Surrogate-model predictions

cubic platinum diarsenide (100) covered by cubic iron(II,III) oxide (100); ML-predicted r2SCAN+rVV10 (remark: this method failed a lab check: work of separation); work per unit area to separate the interface into two free surfaces 1.82 J/m²
cubic cobalt(100) covered by tetragonal Pd₄Se(100); ML-predicted r2SCAN+rVV10; work per unit area to separate the interface into two free surfaces 3.58 J/m²
hexagonal dysprosium(0001) covered by cubic LiGa(110); ML-predicted r2SCAN+rVV10; work per unit area to separate the interface into two free surfaces 1.95 J/m²
Imma Zn2SnO4(010) [spinel (110)] on R-3m CsICl2(10-11); ML-predicted r2SCAN+rVV10; work per unit area to separate the interface into two free surfaces 1 J/m²
P63mc AlN(11-20) on Fm-3m Rb2S(110); ML-predicted r2SCAN+rVV10; work per unit area to separate the interface into two free surfaces 0.71 J/m²
monoclinic neodymium disulfide (100) covered by monoclinic protactinium oxytribromide (10-1); ML-predicted r2SCAN+rVV10; work per unit area to separate the interface into two free surfaces 0.5 J/m²
cubic CuAu₃(110) covered by cubic NdCd(100); ML-predicted r2SCAN+rVV10; work per unit area to separate the interface into two free surfaces 3.35 J/m²
rhombohedral HgIn(10-14) covered by cubic lithium(100); ML-predicted r2SCAN+rVV10; work per unit area to separate the interface into two free surfaces 1.8 J/m²
monoclinic barium orthotitanate (10-1) covered by monoclinic indium niobate (110); ML-predicted r2SCAN+rVV10; work per unit area to separate the interface into two free surfaces 1.54 J/m²
rhombohedral KLaTe₂(0001) covered by orthorhombic chromium monoboride (111); ML-predicted r2SCAN+rVV10 (remark: this method failed a lab check: work of separation); work per unit area to separate the interface into two free surfaces 0.45 J/m²
cubic MgPd(111) covered by orthorhombic divanadium carbide (010); ML-predicted r2SCAN+rVV10; work per unit area to separate the interface into two free surfaces 3.25 J/m²
Fddd TiSi2(001) on P-3m1 TiTe2(0001); ML-predicted r2SCAN+rVV10; work per unit area to separate the interface into two free surfaces 0.95 J/m²
rutile-structured titanium dioxide (100) with a Pt₃Sn(111) overlayer; ML-predicted r2SCAN+rVV10 (remark: this method failed a lab check: a work of adhesion's change between two substrates); reversible work per unit area to separate the interface into two free surfaces 0.55 J/m²
orthorhombic Cr₃C(011) covered by cubic LaRu₂(110); ML-predicted r2SCAN+rVV10; work per unit area to separate the interface into two free surfaces 4.72 J/m²
Pm-3m PrMg(111) on P-3m1 Sc2C(0001); ML-predicted r2SCAN+rVV10; work per unit area to separate the interface into two free surfaces 1.89 J/m²
tetragonal zirconium silicon selenide (001) covered by hexagonal ThNi₂(10-11); ML-predicted r2SCAN+rVV10; work per unit area to separate the interface into two free surfaces 1.35 J/m²